# Output of a DFT surrogate for real and hypothetical materials (not simulated directly)

When Li(110) on YB-ended YB2(11−21) (aluminium diboride structure) is calculated with ML-r2SCAN+rVV10 (remark: this method failed a lab check), the work of separation W_sep is 1.87 J m⁻². We ran ML-r2SCAN+rVV10 on CuZn(110) bonded to KBr(110) (remark: this method failed a lab check) and found that its work of separation W_sep is 0.36 J m⁻². When Sn(100) bonded to TiO2-terminated BaTiO3(001) is calculated with ML-r2SCAN+rVV10 (remark: this method failed a lab check), the work of separation W_sep is 0.74 J m⁻². We ran ML-r2SCAN+rVV10 on Sr(001) bonded to HfSi(210) (remark: this method failed a lab check) and found that its work of separation W_sep is 1.44 J m⁻². When Nb(110) bonded to RuSi(110) is calculated with ML-r2SCAN+rVV10 (remark: this method failed a lab check), the work of separation W_sep is 4.43 J m⁻². We ran ML-r2SCAN+rVV10 on CuPd(110) bonded to MgF2(110) (remark: this method failed a lab check) and found that its work of separation W_sep is 0.60 J m⁻². We ran ML-r2SCAN+rVV10 on Ta(110) bonded to KCl(001) (remark: this method failed a lab check) and found that its work of separation W_sep is 0.37 J m⁻². When Au(001) bonded to KCl(110) is calculated with ML-r2SCAN+rVV10 (remark: this method failed a lab check), the work of separation W_sep is 0.45 J m⁻². When Cu(111) bonded to Si-terminated W5Si3(110) is calculated with ML-r2SCAN+rVV10 (remark: this method failed a lab check), the work of separation W_sep is 3.04 J m⁻². When In(101) bonded to IrO2(101) is calculated with ML-r2SCAN+rVV10 (remark: this method failed a lab check), the work of separation W_sep is 2.13 J m⁻². We ran ML-r2SCAN+rVV10 on Cr(110) on Ni2Si(210) (Co2Si structure) (remark: this method failed a lab check) and found that its work of separation W_sep is 4.24 J m⁻². When TiAl(101) bonded to TiSi(001) is calculated with ML-r2SCAN+rVV10 (remark: this method failed a lab check), the work of separation W_sep is 3.11 J m⁻². When Ti(0001) bonded to ZnF2(110) is calculated with ML-r2SCAN+rVV10 (remark: this method failed a lab check), the work of separation W_sep is 2.42 J m⁻². We ran ML-r2SCAN+rVV10 on Ir(001) bonded to Hf-terminated HfB2(0001) (remark: this method failed a lab check) and found that its work of separation W_sep is 6.57 J m⁻². When Tl(0001) on MoSi-ended Mo3Si(001) (A15 structure) is calculated with ML-r2SCAN+rVV10 (remark: this method failed a lab check), the work of separation W_sep is 1.80 J m⁻². We ran ML-r2SCAN+rVV10 on Cu(001) bonded to NiSi(210) (remark: this method failed a lab check) and found that its work of separation W_sep is 3.10 J m⁻². When Sr(111) bonded to MgF2(101) is calculated with ML-r2SCAN+rVV10 (remark: this method failed a lab check), the work of separation W_sep is 0.67 J m⁻². We ran ML-r2SCAN+rVV10 on Na(110) on B-ended W2B(001) (CuAl2 structure) (remark: this method failed a lab check) and found that its work of separation W_sep is 1.53 J m⁻². When CuAu(101) bonded to β-gallia-type Ga2O3(010) is calculated with ML-r2SCAN+rVV10 (remark: this method failed a lab check), the work of separation W_sep is 1.45 J m⁻². When TiAl(101) on Si-ended Mo3Si(110) (A15 structure) is calculated with ML-r2SCAN+rVV10 (remark: this method failed a lab check), the work of separation W_sep is 3.68 J m⁻². We ran ML-r2SCAN+rVV10 on Pt(111) bonded to ZrN(001) (remark: this method failed a lab check) and found that its work of separation W_sep is 3.94 J m⁻². We ran ML-r2SCAN+rVV10 on CuAu(101) bonded to NaF(110) (remark: this method failed a lab check) and found that its work of separation W_sep is 0.55 J m⁻². When Cu(111) bonded to Hf-terminated SrHfO3(101) is calculated with ML-r2SCAN+rVV10 (remark: this method failed a lab check), the work of separation W_sep is 1.23 J m⁻². When Pb(111) bonded to RhSi(001) is calculated with ML-r2SCAN+rVV10 (remark: this method failed a lab check), the work of separation W_sep is 1.42 J m⁻².